# Values estimated by a neural network for materials that may not exist

We ran ML-HSE06+SOC on Si0.96875Ge0.03125/Si0.53125Ge0.40625Sn0.0625 on a (001) In0.375Ga0.625As substrate (remark: this method failed a lab check) and found that its conduction band offset of Si0.53125Ge0.40625Sn0.0625 with respect to Si0.96875Ge0.03125 is 0.39 eV.
When In0.125Ga0.875P/Al0.5625Ga0.4375As0.5625P0.4375 on a (001) In0.125Ga0.875As substrate is calculated with ML-HSE06+SOC (remark: this method failed a lab check), the conduction band offset of Al0.5625Ga0.4375As0.5625P0.4375 with respect to In0.125Ga0.875P is 0.01 eV.